At the ML-DFT-HSE06 level, Tb on Sn's site in Zn2SnO4 (Cmmm) (remark: further charges may be stable; 4f levels left out) shows a transition level ε(0/-) measured from the VBM of 0.6 eV.
At the ML-DFT-HSE06 level, Ce on the Sn site in tin sulfide SnS2 (R-3m) (remark: further charges may be stable) shows a transition level ε(0/-) measured from the VBM of 2.0 eV.
At the ML-DFT-HSE06 level, In on the Bi site in BiSrO2Br (Cmcm) (remark: further charges may be stable) shows a transition level ε(0/-) measured from the VBM of 2.7 eV.
At the ML-DFT-HSE06 level, Ni on the In site in InAgTeS (Cc) (remark: further charges may be stable) shows a transition level ε(0/-) measured from the VBM of 0.2 eV.
At the ML-r2SCAN with HSE06 band edges level, Sc on the Zn site in ordered Mg0.5Zn0.5PdF6 (I41md) (remark: further charges may be stable) shows a transition level ε(0/-) measured from the VBM of 3.3 eV.
At the ML-r2SCAN with HSE06 band edges level, a N antisite on the O site in CuOCN (Aea2) (remark: further charges may be stable) shows a transition level ε(0/-) measured from the VBM of 1.1 eV.
At the ML-DFT-HSE06 level, a F vacancy in CsSc3Se2O6F6 (P-3m1) (remark: further charges may be stable) shows a transition level ε(0/-) measured from the VBM of 5.3 eV.
According to ML-r2SCAN with HSE06 band edges, O vacancy in Sr2PdO4 (Pbam) (remark: further charges may be stable) has a transition level ε(0/-) measured from the VBM of 1.4 eV.
At the ML-r2SCAN with HSE06 band edges level, Te on Sc's site in Sc2SeS2 (Immm) (remark: further charges may be stable) shows a transition level ε(0/-) measured from the VBM of 1.5 eV.
According to ML-DFT-HSE06, Mg on the Zn site in Zn4NaAsP2 (R-3m) (remark: further charges may be stable) has a transition level ε(0/-) measured from the VBM of 1.1 eV.
According to ML-DD-RSH-CAM, Mg on the In site in indium titanium oxide In2TiO5 (Pnma) (remark: further charges may be stable) has a transition level ε(0/-) measured from the VBM of 1.8 eV.
At the ML-r2SCAN with HSE06 band edges level, Mg on Al's site in CaAlO(BO3) (Ccc2) (remark: further charges may be stable) shows a transition level ε(0/-) measured from the VBM of 2.2 eV.
According to ML-DD-RSH-CAM, the H interstitial in barium niobium oxide Ba2Nb2O7 (Cmc21) (remark: further charges may be stable) has a transition level ε(0/-) measured from the VBM of 5.0 eV.
According to ML-r2SCAN with HSE06 band edges, Se on the P site in sodium phosphide NaP (P212121) (remark: further charges may be stable) has a transition level ε(0/-) measured from the VBM of 1.0 eV.
At the ML-r2SCAN+rVV10 with HSE06 band edges level, O on Sb's site in BaAgSb (P63/mmc) (remark: further charges may be stable) shows a transition level ε(0/-) measured from the VBM of 0.1 eV.
According to ML-DD-RSH-CAM, Fe on the Ta site in fergusonite TaHoO4 (C2/c) (remark: further charges may be stable; 4f levels left out) has a transition level ε(0/-) measured from the VBM of 1.8 eV.
According to ML-r2SCAN with HSE06 band edges, V on Ga's site in ZnGa2O4 (Fd-3m) (remark: further charges may be stable) has a transition level ε(0/-) measured from the VBM of 4.5 eV.
At the ML-r2SCAN with HSE06 band edges level, N on O's site in Sc2Si2O7 (C2/m) (remark: further charges may be stable) shows a transition level ε(0/-) measured from the VBM of 2.9 eV.
At the ML-r2SCAN with HSE06 band edges level, Zr on the La site in lanthanum scandium aluminum oxide La2ScAlO6 (P21/c) (remark: further charges may be stable) shows a transition level ε(0/-) measured from the VBM of 5.4 eV.
At the ML-r2SCAN with HSE06 band edges level, Mo on the Zr site in barium zirconium oxide BaZrO3 (Pm-3m) (remark: further charges may be stable) shows a transition level ε(0/-) measured from the VBM of 3.8 eV.
According to ML-r2SCAN with HSE06 band edges, Al on the Si site in YNa2KSi6O15 (Imma) (remark: further charges may be stable) has a transition level ε(0/-) measured from the VBM of 1.6 eV.
According to ML-DFT-r2SCAN, a Zn vacancy in zinc selenide ZnSe (F-43m) (remark: further charges may be stable) has a transition level ε(0/-) measured from the VBM of 0.5 eV.
At the ML-r2SCAN+rVV10 with HSE06 band edges level, Sc on the Mg site in magnesium mercury beryllium selenide Mg2HgBeSe4 (I-42m) (remark: further charges may be stable) shows a transition level ε(0/-) measured from the VBM of 2.4 eV.
At the ML-r2SCAN+rVV10 with HSE06 band edges level, N on the Se site in ordered SiSe1.5S0.5 (Cm) (remark: further charges may be stable) shows a transition level ε(0/-) measured from the VBM of 1.1 eV.